Output of a DFT surrogate for known or invented materials (not simulated directly):

[ML-r²SCAN] Ti6AlMoO(111) surface in Pmn21, no. 31: surface energy = 2.19 J/m2
[ML-r²SCAN] MgAl3Ni6H5 in C2/m, no. 12: shear modulus = 57 GPa
[ML-r²SCAN+rVV10 with HSE06 band edges] RbNdSe2(10-14)/Sb2Te3(0001) (remark: 4f levels left out): valence offset (film less substrate) = -0.32 eV
[ML-r²SCAN] glassy (TiO2)0.565(ZrO2)0.387(Nb2O5)0.047 (remark: a learned potential made the glass): static dielectric constant = 27.3
[ML-r²SCAN+rVV10] Y2ZrSe2 in R-3m, no. 166, neutral vacancy on the Se sublattice, Se-rich chemical potentials: formation energy = 4.64 eV
[ML-r²SCAN] MoN2 in P-6m2, no. 187: static dielectric constant = 14.7
[ML-PBEsol + spin-orbit coupling] HfTi5Zn6 in Immm, no. 71: resistivity at 300 K = 56 μΩ cm
[ML-HSE06 + spin-orbit coupling] Al0.875Ga0.125As0.0625P0.9375/GaAs heterostructure grown on GaAs(110) (remark: this method failed a lab check): electron barrier from the first layer into the second = 0.13 eV
[ML-r²SCAN with hybrid band edges] amorphous Ga0.6Y0.4O0.91N0.39 on InGaAs2 (remark: a learned potential made the glass; this method failed a lab check): electron barrier = 1.52 eV
[ML-HSE06] SrBPS5 in P3121, (10-10) surface, from the bulk band edges: ionization potential = 6.62 eV
[ML-r²SCAN] a-HfSiO4 with a crystalline Ti3BaRu4 metal gate (remark: a learned potential made the glass): unrelaxed work of separation = 2.22 J/m²
[ML-r²SCAN] CaLa2Mg3 in P4/mmm, no. 123: bulk modulus = 30.8 GPa